Q: What does ML-r2SCAN+rVV10 give for amorphous Sn53Ge47 oxide (remark: a learned potential made the glass)?
A: The modulus of elasticity is 90 GPa.

Q: What does ML-r²SCAN give for the (001) surface of VMo5P4 (P4/m)?
A: The specific surface energy is 1.94 J/m^2.

Q: What does ML-r2SCAN+rVV10 with HSE06 band edges give for Zn(0001) (P63/mmc) on Mg2PN3(100) (Cmc21) (remark: this method failed a lab check)?
A: The n-type barrier height is 3.13 eV.

Task: estimate the ML-r²SCAN result for Rh3Al on amorphous HfSiO4 (remark: a learned potential made the glass; this method failed a lab check).
Answer: effective work function 4.73 eV

Task: estimate the ML-r²SCAN result for Te4AsP3Os4 (P21/c).
Answer: ε∞ 17.8

Task: estimate the ML-r²SCAN result for a crystalline NbNiN2 gate on amorphous SiO2 (remark: a learned potential made the glass).
Answer: unrelaxed Wad 0.79 J/m^2

Q: What does ML-r²SCAN give for a crystalline YPtN2 gate on amorphous Al2O3 (remark: a learned potential made the glass)?
A: The unrelaxed Wad is 1.96 J/m^2.

Q: What does ML-HSE06+SOC give for In0.4375Al0.5625As/In0.5625Ga0.4375P on GaAs(110) (remark: this method failed a lab check)?
A: The conduction band lineup (In0.5625Ga0.4375P measured from In0.4375Al0.5625As) is 0.06 eV.

Task: estimate the ML-r²SCAN result for amorphous Hf21S79 (remark: a learned potential made the glass).
Answer: static relative permittivity εr 11.0

Q: What does ML-r²SCAN give for the (111) surface of Sc18MnAl3FeMo (F-43m)?
A: The vacuum work function is 3.24 eV.

Q: What does ML-r²SCAN give for amorphous Co79Si21 oxide (remark: a learned potential made the glass)?
A: The static relative permittivity εr is 10.7.

Q: What does ML-r2SCAN with HSE06's shift give for SiHfZrON glass (18.3 at.% Si, 16.5 at.% Hf, 1.8 at.% Zr, 43.7 at.% O and 19.7 at.% N) (remark: a learned potential made the glass; this method failed a lab check)?
A: The predicted Tauc band gap is 4.13 eV.